# Machine-learning estimates for possibly hypothetical materials

According to ML-r2SCAN+rVV10, Bi (0001) deposited on B-ended TaB<sub>2</sub> (0001) (remark: this method failed a lab check) has a work of interfacial separation per unit area of 0.82 J m-2.

According to ML-r2SCAN+rVV10, CoAl (110) deposited on Si-ended V<sub>3</sub>Si (111) (remark: this method failed a lab check) has a work of interfacial separation per unit area of 3.67 J m-2.

At the ML-r2SCAN+rVV10 level, K (110) deposited on CaWO<sub>4</sub> (001) (remark: this method failed a lab check) shows a work of interfacial separation per unit area of 0.40 J m-2.

According to ML-r2SCAN+rVV10, Ga (010) deposited on Pt<sub>2</sub>Si (100) (remark: this method failed a lab check) has a work of interfacial separation per unit area of 2.62 J m-2.

According to ML-r2SCAN+rVV10, Co (0001) deposited on ZnWO<sub>4</sub> (010) (remark: this method failed a lab check) has a work of interfacial separation per unit area of 1.10 J m-2.

According to ML-r2SCAN+rVV10, Zn (0001) deposited on PbO (001) (remark: this method failed a lab check) has a work of interfacial separation per unit area of 0.44 J m-2.

At the ML-r2SCAN+rVV10 level, Ir(001) on MoSi2(001) (molybdenum disilicide structure) (remark: this method failed a lab check) shows a work of interfacial separation per unit area of 5.54 J m-2.

At the ML-r2SCAN+rVV10 level, Rh (111) deposited on RuSi (110) (remark: this method failed a lab check) shows a work of interfacial separation per unit area of 4.65 J m-2.

At the ML-r2SCAN+rVV10 level, Pt3Sn(111) on RuO2(100) (rutile structure) (remark: this method failed a lab check) shows a work of interfacial separation per unit area of 1.60 J m-2.

According to ML-r2SCAN+rVV10, Mo(110) on WSi2(001) (molybdenum disilicide structure) (remark: this method failed a lab check) has a work of interfacial separation per unit area of 4.73 J m-2.

According to ML-r2SCAN+rVV10, Ru(0001) on Al2SiO5(001) (andalusite structure) (remark: this method failed a lab check) has a work of interfacial separation per unit area of 1.12 J m-2.

At the ML-r2SCAN+rVV10 level, Pt (111) deposited on N-ended Ta<sub>2</sub>N (0001) (remark: this method failed a lab check) shows a work of interfacial separation per unit area of 2.25 J m-2.